Nd2ScFe2Sn3 (R-3m) / ML-DFT-r2SCAN (remark: 4f levels left out) / predicted E_g 0.00 eV
amorphous Pb55Si45 oxide / ML-r²SCAN+rVV10 (remark: a learned potential made the glass) / density 6.07 g cm⁻³
C7H16N2O4W (#2) / ML-DFT-HSE06 / predicted E_g 4.42 eV
ordered TiGe0.5Si1.5 (11-1) surface (#5) / ML-DFT-r2SCAN / surface energy σ 1.71 J/m2
EuYGe2O7 (C2) / ML-DFT-r2SCAN / effective mass of electrons 22.1 m0
K2CaPuS4 (#10) / ML-DFT-HSE06 / predicted E_g 1.83 eV
GeSe2 (Fdd2), Sb on Ge's site / ML-r²SCAN+rVV10 with HSE06 band edges (remark: further charges may be stable) / ε(0/−) − E_v 1.46 eV
VFe4Ga (151) surface (#65) / ML-DFT-r2SCAN / workfunction 4.62 eV
La3O2N (001) surface (#62) / ML-DFT-r2SCAN / surface energy σ 0.88 J/m2
Ti3Sn (121) surface (#59) / ML-r²SCAN+rVV10 / surface energy σ 1.88 J/m2
Pt2Sn3 contact on diamond (100) / ML-DFT-r2SCAN / interfacial energy per unit area (γ_int) 4.48 J/m2
glassy AlSrOxNy (Al:Sr = 57:43, O:N = 58:42) / ML-r²SCAN+rVV10 (remark: a learned potential made the glass) / Young's modulus 98 GPa